# Surrogate-model predictions for real and hypothetical materials (not first-principles results)

| crystal | method | result |
|---|---|---|
| Pbca PdSe2(001)/P42/mnm MgF2(101) interface | ML-r2SCAN+rVV10 with HSE06 band edges | valence band lineup (PdSe2 measured from MgF2) 5.36 eV |
| Fm-3m SrS(100)/P63mc CaTe(11-20) interface | ML-r2SCAN+rVV10 with HSE06 band edges | valence band lineup (SrS measured from CaTe) -0.77 eV |
| R3c BaB2O4(11-20)/P-4m2 Ga2AsP(100) [zincblende (110)] interface | ML-r2SCAN+rVV10 with HSE06 band edges | valence band lineup (BaB2O4 measured from Ga2AsP) -3.56 eV |
| Fm-3m Rb2SnCl6(111)/P63/mmc WSe2(0001) interface | ML-r2SCAN+rVV10 with HSE06 band edges | valence band lineup (Rb2SnCl6 measured from WSe2) -2.82 eV |